These calculated values have been blurred a little, so none is exact

compound, symmetry, system, theory, remark, result
zircon-type HfSiO4, -, pair made of yttrium substituting for hafnium and aluminum substituting for silicon, approximate HSE06, -, "E_b (Al_Si^× + Y_Hf′ ⇌ (Al_Si–Y_Hf)′, positive means attraction) 0.02 eV"
aluminum nitride AlN, -, pair made of titanium substituting for aluminum and oxygen substituting for nitrogen, approximate HSE06, -, "E_b (O_N^• + Ti_Al′ ⇌ (O_N–Ti_Al)^×, positive means attraction) 1.03 eV"
gallium nitride GaN, -, pair made of phosphorus substituting for nitrogen and cadmium substituting for gallium, approximate HSE06, Cd_Ga–P_N can rearrange into a lower defect, "E_b (Cd_Ga^× + P_N^× ⇌ (Cd_Ga–P_N)^×, positive means attraction) 0.75 eV"
zinc telluride ZnTe, -, pair made of the zinc vacancy and chlorine substituting for tellurium, approximate HSE06, -, "E_b (Cl_Te^• + V_Zn′ ⇌ (Cl_Te–V_Zn)^×, positive means attraction) 0.66 eV"
cubic diamond (C), -, pair made of the carbon self-interstitial and substitutional beryllium, approximate HSE06, Be_C–C_i(+2) has rearranged away from the named sites, "E_b (Be_C^• + C_i^• ⇌ (Be_C–C_i)^••, positive means attraction) 10.75 eV"
4H-SiC, P63mc, vacancy of Si next to a vacancy of Si, approximate HSE06, v_Si–v_Si(-3) can rearrange into a lower defect; the host may rearrange around v_Si–v_Si(-3); v_Si can rearrange into a lower defect, "E_b (V_Si′′ + V_Si′ ⇌ (V_Si–V_Si)′′′, positive means attraction) -0.76 eV"
2H-WS2, -, pair made of the sulfur vacancy and molybdenum substituting for tungsten, approximate HSE06, -, "E_b (Fermi energy at the valence band edge, positive means attraction) 0.05 eV"
zinc-blende GaAs, F-43m, B on Ga's site next to a vacancy of As, approximate HSE06, B_Ga–v_As can rearrange into a lower defect; v_As can rearrange into a lower defect, "E_b (B_Ga^× + V_As^• ⇌ (B_Ga–V_As)^•, positive means attraction) -0.31 eV"
α-SnO, P4/nmm, Na on Sn's site next to a vacancy of O, approximate HSE06, -, "E_b (Fermi energy at the valence band edge, positive means attraction) 0.67 eV"
α-Al2O3, -, pair made of zinc substituting for aluminum and germanium substituting for aluminum, approximate HSE06, -, "E_b (neutral defects, positive means attraction) 6.03 eV"
zinc-blende ZnS, #216, pair made of chlorine substituting for sulfur and aluminum substituting for zinc, approximate HSE06, the host may rearrange around Al_Zn–Cl_S(0), "E_b (neutral defects, positive means attraction) 0.92 eV"
β-Ga2O3, -, pair made of the oxygen vacancy and aluminum substituting for gallium, approximate HSE06, Al_Ga–v_O(+2) has rearranged away from the named sites, "E_b (Fermi level at the host's own trapped hole's level, positive means attraction) -0.21 eV"
rhombohedral perovskite LaAlO3, -, pair made of magnesium substituting for aluminum and fluorine substituting for oxygen, approximate HSE06, -, "E_b (F_O^• + Mg_Al^× ⇌ (F_O–Mg_Al)^•, positive means attraction) 0.52 eV"
alpha-CaF2, -, pair made of the fluorine self-interstitial and sodium substituting for calcium, approximate HSE06, the host may rearrange around F_i(+1), "E_b (Na_Ca^× + F_i^• ⇌ (Na_Ca–F_i)^•, positive means attraction) 0.61 eV"
baddeleyite-type HfO2, -, pair made of lanthanum substituting for hafnium and lanthanum substituting for hafnium, approximate HSE06, -, "E_b (La_Hf′ + La_Hf′ ⇌ (La_Hf–La_Hf)′′, positive means attraction) -0.11 eV"
bixbyite In2O3, -, pair made of an interstitial hydrogen atom and tungsten substituting for indium, approximate HSE06, -, "E_b (W_In^••• + H_i^• + e⁻ ⇌ (W_In–H_i)^•••, positive means attraction) -0.16 eV"
monoclinic ZrO2, P21/c, N on O's site next to Y on Zr's site, approximate HSE06, -, "E_b (Fermi energy at mid-gap, positive means attraction) -0.39 eV"
indium gallium zinc oxide InGaZnO4, #10, "pair made of an interstitial fluorine atom and an interstitial fluorine atom, ordered alloy structure", approximate HSE06, F_i can rearrange into a lower defect, "E_b (F_i′ + F_i′ ⇌ (F_i–F_i)′′, positive means attraction) 0.23 eV"
h-BN, #194, pair made of silicon substituting for boron and oxygen substituting for nitrogen, approximate HSE06, O_N–Si_B(-2) may not be converged, "E_b (O_N′ + Si_B′ ⇌ (O_N–Si_B)′′, positive means attraction) 1.87 eV"
cadmium telluride CdTe, -, pair made of sodium substituting for cadmium and indium substituting for cadmium, approximate HSE06, -, "E_b (Fermi energy at mid-gap, positive means attraction) 0.64 eV"
rutile GeO2, #136, pair made of the germanium vacancy and fluorine substituting for oxygen, approximate HSE06, F_O–v_Ge(+2) can rearrange into a lower defect; the host may rearrange around F_O–v_Ge(+2); a lower state of F_O–v_Ge(+2) may be missing; F_O–v_Ge can rearrange into a lower defect; v_Ge(0) can rearrange into a lower defect; the host may rearrange around v_Ge(0); v_Ge can rearrange into a lower defect, "E_b (F_O^• + V_Ge^× + h⁺ ⇌ (F_O–V_Ge)^••, positive means attraction) 1.58 eV"
CuAu-I ordered InGaAs2, #115, "pair made of zinc substituting for gallium and tellurium substituting for arsenic, ordered alloy structure", approximate HSE06, -, "E_b (Fermi energy at the conduction band edge, positive means attraction) 0.43 eV"
2H-MoS2, P63/mmc, C on S's site next to Ti on Mo's site, approximate HSE06, -, "E_b (C_S^× + Ti_Mo^× ⇌ (C_S–Ti_Mo)^×, positive means attraction) 0.16 eV"
hexagonal La2O3, #164, pair made of the oxygen vacancy and hafnium substituting for lanthanum, approximate HSE06, a level of Hf_La(0) may be missing, "E_b (neutral defects, positive means attraction) 0.23 eV"
low quartz (SiO2), -, pair made of fluorine substituting for oxygen and carbon substituting for oxygen, approximate HSE06, C_O–F_O(0) has rearranged away from the named sites; the host may rearrange around F_O(0), "E_b (neutral defects, positive means attraction) 4.52 eV"
zinc-blende SiGe, #216, "pair made of an interstitial fluorine atom and antimony substituting for silicon, ordered alloy structure", approximate HSE06, F_i(+1) can rearrange into a lower defect; F_i can rearrange into a lower defect, "E_b (Fermi energy at the valence band edge, positive means attraction) -0.15 eV"
diamond-cubic Ge, Fd-3m, As on Ge's site next to Sb on Ge's site, approximate HSE06, -, "E_b (Fermi energy at the valence band edge, positive means attraction) -0.23 eV"
cubic Y2O3, Ia-3, Hf on Y's site next to Si on Y's site, approximate HSE06, -, "E_b (Hf_Y^• + Si_Y^•• ⇌ (Hf_Y–Si_Y)^•••, positive means attraction) -0.29 eV"
β-Si3N4, P63/m, C on N's site next to Hf on Si's site, approximate HSE06, -, "E_b (C_N′ + Hf_Si^× ⇌ (C_N–Hf_Si)′, positive means attraction) 0.29 eV"
Si, -, pair made of an interstitial nitrogen atom and substitutional tin, approximate HSE06, -, "E_b (Sn_Si^× + N_i^× ⇌ (Sn_Si–N_i)^×, positive means attraction) 0.49 eV"
cubic BAs, -, pair made of the boron vacancy and beryllium substituting for boron, approximate HSE06, -, "E_b (Be_B′ + V_B^× ⇌ (Be_B–V_B)′, positive means attraction) 0.55 eV"
zircon (ZrSiO4), -, pair made of the oxygen vacancy and yttrium substituting for zirconium, approximate HSE06, -, "E_b (Y_Zr′ + V_O^× ⇌ (Y_Zr–V_O)′, positive means attraction) 0.09 eV"